Throughout this document, values are a machine-learned model's estimates of what the named functional would produce, not calculations or measurements. Some random noise has been added.

For a complex of Cr on a host lattice site and Re substituting for Ge at nearest-neighbour separation in Ge (Fd-3m), the ML-predicted HSE06 neutral-pair binding energy (positive when the pair is more stable than its separate neutral parts) is 1.5 eV.
Within the ML-predicted HSE06 approximation, the defect-pair binding energy for a pair of adjacent defects in zinc-blende InP comprising Cd substituting for In and the Ag_i defect (remark: all defects neutral) takes the value 1.2 eV.
The ML-predicted r2SCAN+rVV10 value of the interfacial work of separation (both surfaces relaxed, impurity retained by the one that binds it more strongly) for Au(001) on TiN(001) (rock salt structure) with 6.2 F atoms per square nanometre between them (remark: this method has passed no lab check, and failed one on pairs that react) is 0.5 J/m2.
If you need the pair dissociation energy (energy needed to split the neutral pair into isolated neutral defects) for the nearest-neighbour configuration of Zr substituting for Si and a single Be atom replacing Si in Si (Fd-3m), ML-predicted HSE06 gives about 1.4 eV.
We report the ML-predicted r2SCAN impurity-modified work of separation for an interface holding an amount of H equivalent to 0.58 ML between Ti(0001) and BaO-ended BaZrO3(001) (cubic perovskite structure) (remark: not checked against measurements) as 1.02 J/m².
We consider a single Al2Bi2V defect in Ge (remark: all defects neutral), for which the ML-predicted HSE06 overall binding energy is 4.1 eV.
